Approximate values: calculated results with some random noise added.

The approximate r²SCAN+rVV10 with HSE06 band edges valence offset (film less substrate) for a tetragonal Cu2HgSiTe4(001)/orthorhombic MoO3(100) heterostructure is 2.50 eV.
System: V(As)-mediated N(As) diffusion in ordered zinc-blende In0.5Ga0.5As (P-4m2, singly positive); functional: approximate HSE06; top of the highest hop in which the guest moves: 2.93 eV.
Applied to a monoclinic XeF3(010)/tetragonal HgCdTe2(100) [zincblende (110)] heterostructure, approximate r²SCAN+rVV10 with HSE06 band edges gives the valence offset (film less substrate) as about -1.8 eV.
The table lists the approximate r²SCAN+rVV10 with HSE06 band edges valence offset (film less substrate) for R-3c InBO3(10-11) on P63/m Ca5P3O12F(10-11) as about 0.1 eV.
